# Estimates from a network trained on simulations for materials that may not exist (not calculations)

With ML-r2SCAN with HSE06 band edges, we obtain for Ca on Li's site in (H3O)LiSO4 [Pna21] (remark: further charges may be stable) a transition level ε(+/0) measured from the VBM of 6.63 eV.

Calculations on nitrogen-site oxygen (O_N) in C8H20AgBiI5N [#2] with ML-r2SCAN with HSE06 band edges (remark: further charges may be stable) yield a transition level ε(+/0) measured from the VBM of 1.49 eV.

Calculations on oxygen-site nitrogen (N_O) in LuNbO4 [#88] with ML-hybrid DFT (HSE06) (remark: further charges may be stable) yield a transition level ε(+/0) measured from the VBM of 1.96 eV.

Calculations on interstitial S in La3ScP4S16 [P21/c] with ML-r2SCAN with HSE06 band edges (remark: further charges may be stable) yield a transition level ε(+/0) measured from the VBM of 0.70 eV.

Calculations on copper-site magnesium (Mg_Cu) in delafossite CuCrO2 with ML-hybrid DFT (HSE06) (remark: further charges may be stable) yield a transition level ε(+/0) measured from the VBM of 2.45 eV.

With ML-r2SCAN+rVV10 with HSE06 band edges, we obtain for tellurium-site phosphorus (P_Te) in TlGa5Te8 [#119] (remark: further charges may be stable) a transition level ε(+/0) measured from the VBM of 0.04 eV.

Calculations on arsenic on the rubidium site (As_Rb) in RbCdAs [#62] with ML-hybrid DFT (HSE06) (remark: further charges may be stable) yield a transition level ε(+/0) measured from the VBM of 0.27 eV.

With ML-hybrid DFT (HSE06), we obtain for Np on Li's site in Li4WO5 [P-1] (remark: further charges may be stable) a transition level ε(+/0) measured from the VBM of 4.30 eV.